Approximate values from a learned model for real and hypothetical materials (not calculations)

When Hf66B34 metallic glass (density 2.652 g/cm³) is calculated with ML-r²SCAN+rVV10 (remark: a learned potential made the glass), the Young's modulus is 175 GPa.
When NiSi2 (111)/TiS3 monolayer is calculated with ML-r²SCAN+rVV10, the unrelaxed work of separation is 0.6 J/m².
When Ta3N2 (C2/m) is calculated with ML-PBEsol, the resistivity at 300 K is 35 μΩ cm.
When the (102) face of orthorhombic Ta2V7GeB12C2 (#47) is calculated with ML-r2SCAN, the work function is 4.4 eV.
When the Al0.5In0.5As/Al0.6875In0.3125As heterojunction (substrate: InP(001)) is calculated with ML-HSE06 + SOC (remark: this method failed a lab check), the electron barrier from the first layer into the second is 0.3 eV.
When the (001) surface of AgSrAu (Pnma) is calculated with ML-r2SCAN, the surface energy is 0.7 J/m².
We ran ML-r²SCAN+rVV10 on Fm-3m Mg2Ge(111) on Fd-3m LaRh2(100) (remark: this method failed a lab check) and found that its work of separation is 2.4 J/m².
We ran ML-r2SCAN on tetragonal YMgIn5 (#123) and found that its shear modulus is 17 GPa.
We ran ML-r2SCAN on Ca3Cr6Rh10W (I4/mmm) and found that its shear modulus is 64 GPa.
When monoclinic Li4O(O2) (#6) is calculated with ML-r2SCAN, the formation energy is -1.7 eV per atom.
We ran ML-r²SCAN+rVV10 on tetragonal Sr3Ag4As2S2 (#82) and found that its estimated band gap is 0.6 eV.
When monoclinic CoGeSe3 (#12) is calculated with ML-r²SCAN+rVV10, the formation energy is -0.3 eV per atom.